These calculated values have been blurred a little, so none is exact.

Checked the approximate DFT-HSE06 metastable transition level below conduction band (+1/0) for substitutional lanthanum on the hafnium site adjacent to an oxygen monovacancy (La_Hf–V_O) in HfSiO4 (I41/amd, #141) and got 3.66 eV.
We consider substitutional zinc on the gallium site adjacent to hydrogen at an interstitial site (Zn_Ga–H_i) in 3C-GaP, for which the approximate DFT-HSE06 metastable transition level below conduction band (-1/-2) is about 0.8 eV.
Applied to substitutional silicon on the hafnium site adjacent to substitutional strontium on the hafnium site (Si_Hf–Sr_Hf) in monoclinic HfO2 (P21/c, #14) (remark: the host may rearrange around Si_Hf–Sr_Hf(0)), approximate DFT-HSE06 gives the metastable transition level below conduction band (0/-1) as 4.0 eV.
With exchange and correlation described by approximate DFT-HSE06, the metastable transition level below conduction band (0/-1) for substitutional carbon on the oxygen site adjacent to substitutional fluorine on the oxygen site (C_O–F_O) in β-Ga2O3 is about 1.45 eV.
The entry for substitutional carbon on the silicon site adjacent to substitutional phosphorus on the silicon site (C_Si–P_Si) in low quartz (SiO2) records the approximate DFT-HSE06 metastable transition level below conduction band (+1/0) as about 2.41 eV.
For the metastable transition level below conduction band (-1/-2) of a titanium monovacancy adjacent to hydrogen at an interstitial site (V_Ti–H_i) in tetragonal SrTiO3 (remark: sensitive to the host's soft mode; the perfect host can distort, which the reference lacks), approximate DFT-HSE06 yields about 2.47 eV.
The metastable transition level below conduction band (+2/+1) for As on N's site next to interstitial Ga in wurtzite GaN (P63mc), according to approximate DFT-HSE06, is 1.69 eV.
This section concerns substitutional barium on the hafnium site adjacent to substitutional zirconium on the hafnium site (Ba_Hf–Zr_Hf) in monoclinic HfO2 (P21/c, #14), whose metastable transition level below conduction band (-1/-2) in approximate DFT-HSE06 is about 4.5 eV.
The approximate DFT-HSE06 result for the metastable transition level below conduction band (-1/-2) of N on O's site next to a vacancy of In in InGaZnO4 (P2/m, an ordered alloy) is 0.31 eV.
